RuAl(110) on LaGa2(0001) by ML-r2SCAN+rVV10 (remark: this method failed a lab check) -> work of interfacial separation 3.3 J m⁻²
TiO2(110) [P4_2/mnm] on InBi(102) by ML-r2SCAN+rVV10 (remark: this method failed a lab check) -> work of interfacial separation 0.5 J m⁻²